# Output of a DFT surrogate for known or invented materials

[ML-r2SCAN with HSE06 band edges] VRh3/ZnO (000-1) (remark: this method failed a lab check): Ec − EF at the interface = 0.12 eV
[ML-r2SCAN+rVV10] orthorhombic Bi2GeO5 (100)/rhombohedral RhF3 (0001) interface (remark: this method failed a lab check): interfacial work of separation = 1.95 J m⁻²
[ML-r2SCAN with HSE06 band edges] C13H10O5 [P31m], Vac_O (remark: further charges may be stable): charge-state transition level (0/1+) referenced to the VBM = 0.79 eV
[ML-r2SCAN+rVV10 with HSE06 band edges] WS2 monolayer/Cd (0001) (remark: this method failed a lab check): Ec − EF at the interface = 0.32 eV